Na3F4 (space group P63/m) by ML-DFT (r2SCAN) -> elastic anisotropy index Aᵁ 0.33
Ba3Zr2Ti4Sn3 (space group P4/mmm) by ML-DFT (r2SCAN) -> elastic anisotropy index Aᵁ 1.11
La8YBi6As4 (space group R-3m) by ML-r2SCAN+rVV10 -> elastic anisotropy index Aᵁ 1.38
TaSnAs (space group P-4) by ML-DFT (r2SCAN) -> elastic anisotropy index Aᵁ 0.36
TbCoGa (space group Pnma) by ML-DFT (r2SCAN) -> elastic anisotropy index Aᵁ 0.42
Er3Cr2Bi4 (space group C2/m) by ML-DFT (r2SCAN) -> elastic anisotropy index Aᵁ 0.99
MgSc2S4 (space group C2/m) by ML-r2SCAN+rVV10 -> elastic anisotropy index Aᵁ 0.264
BaSr3PSe3O12 (space group Cm) by ML-r2SCAN+U -> elastic anisotropy index Aᵁ 1.00
MgNi3Zn2 (space group P4/mmm) by ML-DFT (r2SCAN) -> elastic anisotropy index Aᵁ 2.33
Ti2Ca5As2 (space group P4/mmm) by ML-DFT (r2SCAN) -> elastic anisotropy index Aᵁ 0.78
Y4Al2Cu (space group R-3m) by ML-DFT (r2SCAN) -> elastic anisotropy index Aᵁ 0.92
In2AgP3 (space group Imm2) by ML-DFT (r2SCAN) -> elastic anisotropy index Aᵁ 1.31
YSc2Ir9 (space group R-3m) by ML-DFT (r2SCAN) -> elastic anisotropy index Aᵁ 0.67
Cu5Pb2O6 (space group P-31m) by ML-DFT (r2SCAN) -> elastic anisotropy index Aᵁ 2.56
MnP (space group Pnma) by ML-DFT (r2SCAN) -> elastic anisotropy index Aᵁ 0.256
Sc2TaIr9 (space group P4/mmm) by ML-DFT (r2SCAN) -> elastic anisotropy index Aᵁ 0.60
YAu3Ir (space group P42/mnm) by ML-DFT (r2SCAN) -> elastic anisotropy index Aᵁ 1.25
Mo4NbC5 (space group C2/m) by ML-DFT (r2SCAN) -> elastic anisotropy index Aᵁ 0.175
Ca2PdGa3Al4 (space group P-4m2) by ML-DFT (r2SCAN) -> elastic anisotropy index Aᵁ 0.181
Ba2CaPd4Ge3 (space group P-4m2) by ML-DFT (r2SCAN) -> elastic anisotropy index Aᵁ 0.63
BaAl3CuGe2B28 (space group Cmcm) by ML-DFT (r2SCAN) -> elastic anisotropy index Aᵁ 0.266
MgFeIr (space group P4/nmm) by ML-DFT (r2SCAN) -> elastic anisotropy index Aᵁ 0.82
Gd2Hf2CrCd6Cu (space group R3m) by ML-DFT (r2SCAN) -> elastic anisotropy index Aᵁ 0.86
Mg7Ni3O10 (space group Fdd2) by ML-DFT (r2SCAN) -> elastic anisotropy index Aᵁ 0.059